Rough figures, taken from calculations and perturbed at random

When the N_O-Zn_In pair in bixbyite In2O3 is calculated with approximate HSE06, the defect-pair binding energy for N_O(+2) + Zn_In(-1) → N_O–Zn_In(+1) is 2.17 eV.